Surrogate-model predictions

Formula; Space group; System; Functional; Remark; Result
zinc-blende SiGe; F-43m; Se substituting for Si directly beside substitutional In on the Si site, an ordered alloy; ML-HSE06; shallow levels aren't counted; position of the +1/0 level above the VBM 0.73 eV
monoclinic ZrO2; -; In-on-Zr substitution immediately neighbouring one Sr atom in place of a host Zr atom; ML-estimated HSE06; shallow levels aren't counted; charge transition level (-1/-3) below the conduction band minimum 3.46 eV
monoclinic HfO2; -; complex of Cd on the Hf site and a F_O substitution; ML-HSE06; -; neutral binding energy 5.16 eV
InP; -; vacancy-assisted Cd on In sites (with V_In) in charge state -4, zinc-blende; estimated HSE06; -; kinetic barrier to long-range diffusion 1.87 eV
cassiterite (SnO2); -; complex of the Cl_O substitutional defect and one H atom in an interstitial position at nearest-neighbour separation; ML-estimated HSE06; -; binding energy (positive if they attract) (between neutral defects) -0.26 eV
β-Ga2O3; -; interstitial Cu atom with Si occupying one Ga site as its nearest neighbour; estimated HSE06; shallow levels aren't counted; thermodynamic charge transition level (+2/0) from the valence band 3.7 eV
β-Si3N4; -; Al_Si-Y_Si complex; estimated HSE06; shallow levels aren't counted; +1/0 thermodynamic level (from VBM) 0.14 eV
diamond cubic Si; Fd-3m; In-on-Si substitution adjacent to Pd occupying one Si site; surrogate HSE06; -; pair binding energy (In_Si(-1) + Pd_Si(0) → In_Si–Pd_Si(-1)) 0.59 eV